Machine-learning estimates, not calculations

Crystal & Symmetry & System & Method & Result \\
\hline
bixbyite In2O3 & - & P_In substitution next to interstitial H & ML-predicted HSE06 & binding energy with pair and constituents neutral 1.13 eV \\
4H-SiC & - & O on C's site next to interstitial Cu & ML-predicted HSE06 & binding energy of the neutral pair 1.71 eV \\
diamond cubic Si & Fd-3m & Ag_Si substitutional defect directly beside the Si monovacancy & surrogate HSE06 & fixed-charge binding energy for Ag_Si(-1) + v_Si(-1) → Ag_Si–v_Si(-2) 3.02 eV \\
α-quartz SiO2 & - & Li atom at an interstitial site beside C in place of one Si atom & surrogate HSE06 & pair binding energy at total charge -1 2.17 eV \\
zircon (ZrSiO4) & - & N substituting for O in the first coordination shell of the Ag_Si substitutional defect & ML-predicted HSE06 & binding energy at E_F = the valence band's top 3.35 eV \\
alpha-Al2O3 & - & carbon in place of one oxygen atom next to sulfur at an oxygen site & estimated HSE06 & binding energy (positive if they attract) (C_O(0) + S_O(0) → C_O–S_O(0)) 1.26 eV \\
rutile TiO2 & - & nearest-neighbour pair of one Si atom in place of a host O atom and a single Cl atom replacing O & estimated HSE06 & binding energy (positive if they attract) (Cl_O(+1) + Si_O(+4) → Cl_O–Si_O(+5)) 0.11 eV \\
monoclinic HfO2 & - & Cu occupying one Hf site paired with one B atom in place of a host Hf atom at nearest-neighbour distance & ML-HSE06 & binding energy of the complex formed via B_Hf(0) + Cu_Hf(-1) → B_Hf–Cu_Hf(-1) 1.3 eV \\
C & Fd$\bar{3}$m & substitutional Be atom adjacent to an interstitial vanadium atom & ML-estimated HSE06 & binding energy for ($\mathrm{Be_{C}}$-$\mathrm{vanadium_{i}}$)$^{+1}$ from $\mathrm{Be_{C}}^{-1}$ + $\mathrm{vanadium_{i}}^{+2}$ (positive if bound) 5.25 eV \\
cuprite Cu2O & - & nearest-neighbor pair of substitutional nitrogen on the oxygen sublattice and an arsenic atom occupying a copper site & ML-predicted HSE06 & binding energy (attraction positive) for As_Cu(+1) + N_O(-1) → As_Cu–N_O(0) 1.21 eV \\
SiGe, ordered as zinc blende (the real alloy is random) & - & nearest-neighbor pair of interstitial O and a Na_i interstitial & ML-HSE06 & binding energy, neutral complex from neutral partners 0.33 eV \\
cubic Y2O3 & Ia-3 & La substituting for Y paired with Mg substituting for Y at nearest-neighbour distance & ML-estimated HSE06 & energy released by the reaction La_Y(0) + Mg_Y(+1) → La_Y–Mg_Y(+1) 0.4 eV \\
β-Si3N4 & - & P on the Si site beside Hf at a Si site & ML-HSE06 & pair binding energy (Hf_Si(0) + P_Si(-1) → Hf_Si–P_Si(-1)) 1.05 eV \\
diamond-cubic Ge & Fd-3m & first-neighbour pair formed by Nb occupying one Ge site and interstitial Na & estimated HSE06 & charge-neutral pair binding energy 0.66 eV \\
Hf0.5Zr0.5O2 in hafnia's polar orthorhombic form, with Hf and Zr in alternate (001) planes & - & first-neighbour pair formed by one Mg atom in place of a host Hf atom and an empty Hf lattice site & ML-estimated HSE06 & association energy for Mg_Hf(-2) + v_Hf(0) → Mg_Hf–v_Hf(-2) 0.75 eV \\
2H-AlN & - & As-on-N substitution and Br at a site normally held by N side by side & surrogate HSE06 & binding energy (Fermi level at the conduction band's bottom) 0.27 eV \\
monoclinic ZrO2 & P21/c & Co_i-O_i complex & ML-HSE06 & binding energy for Co_i(+2) + O_i(-2) → Co_i–O_i(0) 1.28 eV \\
rhombohedral LaAlO3 & - & first-neighbour pair formed by substitutional Cd on the La site and Ta at a site normally held by La & ML-predicted HSE06 & binding energy for Cd_La(-1) + Ta_La(0) → Cd_La–Ta_La(-1) 0.18 eV \\
h-BN & - & one Cl atom in an interstitial position next to substitutional Cd on the B site & ML-predicted HSE06 & energy lowering upon pairing, Cd_B(-1) + Cl_i(+1) → Cd_B–Cl_i(0) 2.1 eV \\
bulk 2H-WSe2 & - & Si on W's site next to Si on W's site & estimated HSE06 & charge-conserving binding energy for Si_W(-1) + Si_W(0) → Si_W–Si_W(-1) 0.3 eV \\
rutile SnO2 & - & first-neighbour pair formed by Be at a site normally held by Sn and Ca substituting for Sn & surrogate HSE06 & binding energy with pair and constituents neutral 1.95 eV \\
hexagonal GaN & - & Si_Ga-Be_i pair & estimated HSE06 & binding energy of the +1 complex -0.2 eV \\
alpha-SnO & - & Si_Sn-Mn_i complex & estimated HSE06 & energy gain upon Si_Sn(0) + Mn_i(+3) → Si_Sn–Mn_i(+3) 0.57 eV \\
Si2N2O & Cmc21 & V_O-H_i complex & estimated HSE06 & binding energy associated with v_O(-2) + H_i(-1) → v_O–H_i(-3) -0.27 eV \\
hexagonal GeO2 & - & complex of W on the Ge sublattice and a single In atom replacing Ge at nearest-neighbour separation & ML-predicted HSE06 & energy lowering upon pairing, In_Ge(-1) + W_Ge(+2) → In_Ge–W_Ge(+1) 1.73 eV \\
wurtzite ZnO & - & zirconium on the zinc site next to a V_O vacancy & ML-HSE06 & fixed-charge binding energy (q = +4) -1.85 eV \\
β-Ga2O3 & - & C_O-Mo_Ga pair & ML-predicted HSE06 & binding energy (positive if they attract) (Fermi level at mid-gap) -0.17 eV \\
rock-salt MgO & - & nearest-neighbor pair of Sr substituting for Mg and a Na_Mg substitution & ML-HSE06 & binding energy (positive if they attract) (Na_Mg(-1) + Sr_Mg(0) → Na_Mg–Sr_Mg(-1)) 0.02 eV \\
zinc-blende GaAs & - & C_Ga substitutional defect and a single N atom replacing As on neighbouring sites & ML-estimated HSE06 & binding energy (positive if they attract) (between neutral defects) 0.37 eV \\
hexagonal La2O3 & P-3m1 & Zr on La's site next to interstitial vanadium (V, which isn't a vacancy) & estimated HSE06 & E_b for Zr_La^{+} + vanadium_i^{-} -> (Zr_La–vanadium_i)^{0} (isolated defects minus complex) 0.88 eV \\
zinc-blende InP & F-43m & Si on P's site next to Y on In's site & ML-predicted HSE06 & fixed-charge binding energy (q = -1) -0.1 eV \\
zinc-blende ZnSe & F-43m & substitutional Ga on the Se site immediately neighbouring the In-on-Zn substitution & ML-estimated HSE06 & defect-pair binding energy for Ga_Se(+1) + In_Zn(+1) → Ga_Se–In_Zn(+2) -0.09 eV \\